Estimates, from a fitted model

Columns: ML-estimated band gap [eV]; ML-estimated bulk modulus [GPa]; ML-estimated formation enthalpy [eV per atom]
PbHf<sub>0.11</sub>Ti<sub>0.89</sub>O<sub>3</sub>: 3.7 76 -2.54
AgY<sub>0.74</sub>In<sub>0.26</sub>Te<sub>2</sub>: 1.0 42.0 -0.85
Cs3ClTe3O13: 3.7 34.6 -1.28
Yb3SiI5 [P-1]: 1.6 20.1 -1.48
Dy(GaS<sub>2</sub>)<sub>3</sub>: 2.8 54 -1.29
Mn<sub>0.2</sub>Cd<sub>0.8</sub>SnO<sub>3</sub>: 2.7 172 -1.79
O4TeAu2Br2: 1.9 25.3 -0.42
AgCeSe2: 1.4 59 -1.46